a-TaWBN (atomic ratio Ta:W:B:N = 5:5:58:32)
functional: ML-r2SCAN meta-GGA
remark: a learned potential made the glass; the modulus is about 15% above a fully relaxed glass's
Young's modulus: 190 GPa

a-Al–Si–Ca–O (28 at.% Al, 6 at.% Si, 6 at.% Ca and 60 at.% O)
functional: ML-r2SCAN+rVV10
remark: a learned potential made the glass
Young's modulus: 114 GPa

amorphous Si70Ba30 oxynitride with 36% N
functional: ML-r2SCAN+rVV10
remark: a learned potential made the glass
Young's modulus: 79 GPa

amorphous CoZrB alloy (atomic ratio Co:Zr:B = 47:29:24)
functional: ML-r2SCAN meta-GGA
remark: a learned potential made the glass; the modulus is about 15% above a fully relaxed glass's
Young's modulus: 151 GPa

a-Sn–Sr–O (24.5 at.% Sn, 13.2 at.% Sr and 62.3 at.% O)
functional: ML-r2SCAN+rVV10
remark: a learned potential made the glass
Young's modulus: 88 GPa

a-Al–Hf–Sr–O (28.5 at.% Al, 7.8 at.% Hf, 2.7 at.% Sr and 61 at.% O)
functional: ML-r2SCAN+rVV10
remark: a learned potential made the glass
Young's modulus: 141 GPa

amorphous Fe84Zr11Ni5
functional: ML-r2SCAN meta-GGA
remark: a learned potential made the glass; the modulus is about 15% above a fully relaxed glass's
Young's modulus: 132 GPa

amorphous Ge12S71Te17
functional: ML-r2SCAN+rVV10
remark: a learned potential made the glass
Young's modulus: 13.1 GPa

amorphous HfAl alloy (atomic ratio Hf:Al = 64:36)
functional: ML-r2SCAN meta-GGA
remark: a learned potential made the glass; the modulus is about 15% above a fully relaxed glass's
Young's modulus: 117 GPa

a-Ta–Ge–Te–O (21.2 at.% Ta, 6.3 at.% Ge, 2.4 at.% Te and 70.2 at.% O)
functional: ML-r2SCAN+rVV10
remark: a learned potential made the glass
Young's modulus: 83 GPa

a-GeAsTeSe (atomic ratio Ge:As:Te:Se = 39:11:37:13)
functional: ML-r2SCAN+rVV10
remark: a learned potential made the glass
Young's modulus: 26.0 GPa

a-B–Lu–Ga–Li–O (17.8 at.% B, 14.9 at.% Lu, 5.4 at.% Ga, 3.3 at.% Li and 58.7 at.% O)
functional: ML-r2SCAN+rVV10
remark: a learned potential made the glass
Young's modulus: 85 GPa